Machine-learning estimates, not calculations

Within surrogate DFT-HSE06, a K–F defect pair (K(i)–F(O)) in cubic MgO in Fm-3m, no. 225 (remark: shallow levels aren't counted) is found to have a transition level above valence band (+2/0) of 6.18 eV.
A Li–C defect pair (LiHf–CO) in m-HfO2 was studied in ML-estimated DFT-HSE06 (remark: shallow levels aren't counted), where its transition level above valence band (-2/-3) equals 4.16 eV.
Within ML-predicted DFT-HSE06, an In–Al defect pair (InZr–AlZr) in monoclinic ZrO2 in P21/c, no. 14 (remark: shallow levels aren't counted) is found to have a transition level above valence band (0/-2) of 1.51 eV.
A H–Sb defect pair (H(i)–Sb(Zn)) in wurtzite ZnO in P63mc, no. 186 was studied in ML-predicted DFT-HSE06 (remark: shallow levels aren't counted), where its transition level above valence band (+2/+1) equals 2.29 eV.
A vacancy–Br defect pair (VAl–BrO) in alpha-Al2O3 was studied in ML-estimated DFT-HSE06 (remark: shallow levels aren't counted), where its transition level above valence band (+1/0) equals 1.28 eV.
A Mn–As defect pair (Mn(i)–As(C)) in cubic diamond (C) was studied in estimated DFT-HSE06 (remark: shallow levels aren't counted), where its transition level above valence band (+2/+1) equals 2.5 eV.
Within surrogate DFT-HSE06, a vacancy–Y defect pair (VSi–YHf) in hafnon (HfSiO4) (remark: shallow levels aren't counted) is found to have a transition level above valence band (-1/-2) of 2.55 eV.
A Mn–Hf defect pair (Mn(i)–Hf(Ga)) in beta-Ga2O3 in C2/m, no. 12 was studied in ML-predicted DFT-HSE06 (remark: shallow levels aren't counted), where its transition level above valence band (+3/+2) equals 2.2 eV.
Within estimated DFT-HSE06, a Na–Be defect pair (NaSi–BeSi) in tetragonal ZrSiO4 in I41/amd, no. 141 (remark: shallow levels aren't counted) is found to have a transition level above valence band (-4/-5) of 3.64 eV.
A complex of the vanadium interstitial and Sn at a substitutional site in Si-I was studied in estimated DFT-HSE06 (remark: shallow levels aren't counted), where its transition level above valence band (+2/+1) equals 0.4 eV.
A P–Be defect pair (PGa–BeGa) in cubic GaAs was studied in ML-predicted DFT-HSE06 (remark: shallow levels aren't counted), where its transition level above valence band (0/-1) equals 1.11 eV.
A Mg–As defect pair (MgIn–AsO) in bixbyite In2O3 in Ia-3, no. 206 was studied in ML-predicted DFT-HSE06 (remark: shallow levels aren't counted), where its transition level above valence band (+2/0) equals 2.25 eV.
Within estimated DFT-HSE06, a Ni–Ta defect pair (Ni(i)–Ta(Ca)) in cubic CaF2 in Fm-3m, no. 225 (remark: shallow levels aren't counted) is found to have a transition level above valence band (+2/+1) of 5.02 eV.
Within surrogate DFT-HSE06, a vacancy–Zn defect pair (VGe–ZnGe) in alpha-quartz GeO2 in P3121, no. 152 (remark: shallow levels aren't counted) is found to have a transition level above valence band (0/-1) of 2.51 eV.
Within estimated DFT-HSE06, a Mg–C defect pair (MgSi–CSi) in β-Si3N4 (remark: shallow levels aren't counted) is found to have a transition level above valence band (+1/0) of 0.38 eV.
Within ML-predicted DFT-HSE06, a Na–Cr defect pair (Na(i)–Cr(i)) in ceria (CeO2) in Fm-3m, no. 225 (remark: shallow levels aren't counted) is found to have a transition level above valence band (+5/+4) of 1.37 eV.
Within ML-estimated DFT-HSE06, an O–Cl defect pair (OC–ClC) in 4H-SiC in P63mc, no. 186 (remark: shallow levels aren't counted) is found to have a transition level above valence band (+3/+2) of 1.92 eV.
Interstitial F next to interstitial N in HfZrO4 in Pc (an ordered alloy) was studied in ML-predicted DFT-HSE06 (remark: shallow levels aren't counted), where its transition level above valence band (+2/+1) equals 1.53 eV.
Within ML-predicted DFT-HSE06, a Mg–Ca defect pair (MgW–CaW) in 2H-WS2 (remark: shallow levels aren't counted) is found to have a transition level above valence band (-1/-2) of 0.84 eV.
Within surrogate DFT-HSE06, a Sr–C defect pair (SrSi–CO) in α-quartz SiO2 (remark: shallow levels aren't counted) is found to have a transition level above valence band (-3/-4) of 6.8 eV.
A vacancy–Be defect pair (VO–BeSr) in tetragonal SrTiO3 was studied in ML-DFT-HSE06 (remark: shallow levels aren't counted), where its transition level above valence band (+3/+2) equals 0.46 eV.
A vacancy–Hf defect pair (VIn–HfIn) in CuAu-I ordered InGaAs2 in P-4m2, no. 115 (ordered alloy) was studied in ML-estimated DFT-HSE06 (remark: shallow levels aren't counted), where its transition level above valence band (-1/-2) equals 0.56 eV.
A complex of the vanadium interstitial and I substituting for O in anatase (TiO2) was studied in ML-DFT-HSE06 (remark: shallow levels aren't counted), where its transition level above valence band (+6/+4) equals 1.02 eV.
Within estimated DFT-HSE06, a P–Ga defect pair (PIn–GaIn) in zincblende InP (remark: shallow levels aren't counted) is found to have a transition level above valence band (+1/0) of 1.04 eV.
Within ML-estimated DFT-HSE06, a C–Ta defect pair (C(i)–Ta(Ga)) in wurtzite GaN (remark: shallow levels aren't counted) is found to have a transition level above valence band (+1/0) of 2.43 eV.
Within ML-predicted DFT-HSE06, a S–B defect pair (SO–BBe) in alpha-BeO (remark: shallow levels aren't counted) is found to have a transition level above valence band (-1/-3) of 8.26 eV.
Within ML-estimated DFT-HSE06, a Ti–Sr defect pair (TiW–SrW) in 2H-WSe2 in P63/mmc, no. 194 (remark: shallow levels aren't counted) is found to have a transition level above valence band (+1/0) of 0.03 eV.
Within ML-DFT-HSE06, an O–As defect pair (O(i)–As(O)) in monoclinic InGaZnO4 in P2/m, no. 10 (ordered alloy) (remark: shallow levels aren't counted) is found to have a transition level above valence band (+1/-1) of 2.49 eV.
A P–B defect pair (PS–BMo) in 2H-MoS2 was studied in ML-estimated DFT-HSE06 (remark: shallow levels aren't counted), where its transition level above valence band (0/-1) equals 0.31 eV.
A H–Zr defect pair (H(i)–Zr(Sc)) in cubic Sc2O3 in Ia-3, no. 206 was studied in surrogate DFT-HSE06 (remark: shallow levels aren't counted), where its transition level above valence band (+2/0) equals 3.4 eV.
Within ML-DFT-HSE06, a Ta–B defect pair (TaSi–BGe) in zincblende SiGe (ordered alloy) (remark: shallow levels aren't counted) is found to have a transition level above valence band (0/-1) of 1.01 eV.
An O–Fe defect pair (O(i)–Fe(Zn)) in zincblende ZnSe was studied in ML-estimated DFT-HSE06 (remark: shallow levels aren't counted), where its transition level above valence band (+1/0) equals 0.29 eV.